Surrogate-model predictions

Within ML-r2SCAN+rVV10, cubic SrHg(100)/tetragonal Mo₂B(001) is found to have an interfacial work of separation of 2.59 J/m^2.
orthorhombic PtGe₂(110)/rhombohedral NiS(112̄0) was studied in ML-r2SCAN+rVV10, where its interfacial work of separation equals 1.23 J/m^2.
Within ML-r2SCAN+rVV10, cubic TiIr₃(110)/tetragonal Si₃Ge(112) [diamond structure (110)] (remark: this method failed a lab check: work of separation) is found to have an interfacial work of separation of 4.79 J/m^2.
Within ML-r2SCAN+rVV10, cubic GaAs(100)/cubic AgCl(110) is found to have an interfacial work of separation of 1.1 J/m^2.
tetragonal Ta₄N₅(001)/NaCl-type TbN(100) was studied in ML-r2SCAN+rVV10 (remark: this method failed a lab check: work of separation), where its interfacial work of separation equals 3.15 J/m^2.
tetragonal CuGaSe₂(101)/half-Heusler NbFeSb(110) was studied in ML-r2SCAN+rVV10, where its interfacial work of separation equals 1.66 J/m^2.
rutile-type IrO₂(101)/tetragonal Zr₃Si(100) was studied in ML-r2SCAN+rVV10, where its interfacial work of separation equals 5.67 J/m^2.
Fm-3m VN(100) on Fm-3m Th(111) was studied in ML-r2SCAN+rVV10, where its interfacial work of separation equals 2.47 J/m^2.